Machine-learning estimates for possibly hypothetical materials (not first-principles results).

ML-DFT (r2SCAN) predicts that Fr2CsPO4 in P-31m, no. 162 (at a temperature of 300 K) has a tunnelling contribution as a percentage of thermal conductivity of 22.5.